ML estimates for materials that may not exist

ML-r2SCAN+rVV10 predicts that Cs3Mn5BiTe8 [C2] has a hydrostatic pressure coefficient of the energy gap of -71 meV/GPa.